Surrogate-model predictions

We ran ML-DFT-HSE06 on a defect pair of tellurium-site arsenic and zinc-site gallium (As_{Te}–Ga_{Zn}) in zinc-blende ZnTe and found that its binding energy (positive if they attract) (between neutral defects) is 2.83 eV.

We ran ML-DFT-HSE06 on a defect pair of a chromium interstitial defect and a nickel interstitial defect (Cr_{i}–Ni_{i}) in w-AlN and found that its binding energy (positive if they attract) (Cr_i(+1) + Ni_i(0) → Cr_i–Ni_i(+1)) is 0.57 eV.

When a defect pair of silicon-site beryllium and a vanadium interstitial defect in β-SiC is calculated with ML-estimated DFT-HSE06 (remark: shallow levels aren't counted), the transition level below conduction band (+2/+1) is 1.99 eV.

When a defect pair of gallium-site beryllium and an iron interstitial defect (Be_{Ga}–Fe_{i}) in beta-Ga2O3 (C2/m, No. 12) is calculated with estimated DFT-HSE06, the binding energy (positive if they attract) (Fermi level at the conduction band's bottom) is 0.58 eV.

When a defect pair of gallium-site potassium and gallium-site zinc (K_{Ga}–Zn_{Ga}) in ZB GaAs is calculated with estimated DFT-HSE06, the binding energy (positive if they attract) (K_Ga(0) + Zn_Ga(-1) → K_Ga–Zn_Ga(-1)) is 0.24 eV.

When Fe on In's site next to Nb on Zn's site in InGaZnO4 (P2/m) (an ordered alloy) is calculated with ML-estimated DFT-HSE06, the binding energy (positive if they attract) (Fermi level at the valence band's top) is -0.3 eV.

We ran surrogate DFT-HSE06 on a defect pair of molybdenum-site strontium and a missing molybdenum atom (Sr_{Mo}–v_{Mo}) in 2H-MoS2 and found that its binding energy (positive if they attract) (Sr_Mo(0) + v_Mo(-1) → Sr_Mo–v_Mo(-1)) is 2.54 eV.

When a defect pair of zirconium-site arsenic and zirconium-site zinc (As_{Zr}–Zn_{Zr}) in monoclinic ZrO2 (P21/c, No. 14) is calculated with estimated DFT-HSE06, the binding energy (positive if they attract) (Fermi level at mid-gap) is 0.78 eV.

When a defect pair of oxygen-site phosphorus and oxygen-site selenium (P_{O}–Se_{O}) in sapphire (Al2O3) is calculated with estimated DFT-HSE06 (remark: shallow levels aren't counted), the transition level above valence band (+4/+3) is 0.88 eV.

When a defect pair of silicon-site sodium and silicon-site niobium (Na_{Si}–Nb_{Si}) in beta-Si3N4 is calculated with ML-estimated DFT-HSE06, the binding energy (positive if they attract) (Na_Si(0) + Nb_Si(+1) → Na_Si–Nb_Si(+1)) is 0.84 eV.

We ran estimated DFT-HSE06 on a defect pair of a carbon interstitial defect and an oxygen self-interstitial (C_{i}–O_{i}) in alpha-quartz SiO2 and found that its binding energy (positive if they attract) (C_i(0) + O_i(0) → C_i–O_i(0)) is 4.18 eV.

We ran ML-estimated DFT-HSE06 on a defect pair of aluminum-site boron and aluminum-site tungsten (B_{Al}–W_{Al}) in zinc-blende AlAs and found that its binding energy (positive if they attract) (B_Al(0) + W_Al(-1) → B_Al–W_Al(-1)) is 0.13 eV.

We ran ML-estimated DFT-HSE06 on a defect pair of the vacancy and a manganese interstitial defect (v_{Si}–Mn_{i}) in diamond cubic Si (Fd-3m, No. 227) (remark: shallow levels aren't counted) and found that its transition level above valence band (+1/0) is 0.36 eV.

When In on Zn's site next to interstitial Mn in wurtzite ZnO (P63mc) is calculated with ML-predicted DFT-HSE06, the binding energy (positive if they attract) (In_Zn(+1) + Mn_i(0) → In_Zn–Mn_i(+1)) is 0.07 eV.

When Al on Zr's site next to Te on O's site in HfZrO4 (Pc) (an ordered alloy) is calculated with ML-predicted DFT-HSE06, the binding energy (positive if they attract) (Al_Zr(+1) + Te_O(+6) → Al_Zr–Te_O(+7)) is 3.53 eV.

We ran ML-DFT-HSE06 on a defect pair of gallium-site silicon and a beryllium interstitial defect (Si_{Ga}–Be_{i}) in wurtzite GaN (P63mc, No. 186) (remark: shallow levels aren't counted) and found that its transition level above valence band (+3/+1) is 2.81 eV.

When a defect pair of cerium-site scandium and a hydrogen interstitial defect (Sc_{Ce}–H_{i}) in ceria (CeO2) (Fm-3m, No. 225) is calculated with surrogate DFT-HSE06, the binding energy (positive if they attract) (between neutral defects) is 3.21 eV.

We ran surrogate DFT-r2SCAN on the cadmium–vacancy pair moving on the gallium sublattice in zinc-blende GaSb (F-43m, No. 216) (q=+2) and found that its migration barrier is 1.64 eV.

We ran surrogate DFT-HSE06 on In on Y's site next to Li on Y's site in cubic Y2O3 (Ia-3) and found that its binding energy (positive if they attract) (between neutral defects) is 0.46 eV.

We ran estimated DFT-HSE06 on Re on Sn's site next to Si on O's site in tetragonal SnO and found that its binding energy (positive if they attract) (Re_Sn(+2) + Si_O(0) → Re_Sn–Si_O(+2)) is 0.75 eV.

When a defect pair of hafnium-site silicon and oxygen-site silicon (Si_{Hf}–Si_{O}) in monoclinic HfO2 (P21/c, No. 14) is calculated with estimated DFT-HSE06 (remark: shallow levels aren't counted), the transition level above valence band (0/-2) is 3.58 eV.

When a defect pair of titanium-site gallium and oxygen-site selenium (Ga_{Ti}–Se_{O}) in anatase (TiO2) is calculated with ML-DFT-HSE06 (remark: shallow levels aren't counted), the transition level below conduction band (+1/-1) is 1.62 eV.

We ran surrogate DFT-HSE06 on O on N's site next to Zn on B's site in h-BN and found that its binding energy (positive if they attract) (O_N(+1) + Zn_B(-1) → O_N–Zn_B(0)) is 2.79 eV.

We ran surrogate DFT-HSE06 on a defect pair of fluorine-site oxygen and a nickel interstitial defect (O_{F}–Ni_{i}) in cubic CaF2 and found that its binding energy (positive if they attract) (O_F(0) + Ni_i(+2) → O_F–Ni_i(+2)) is 0.78 eV.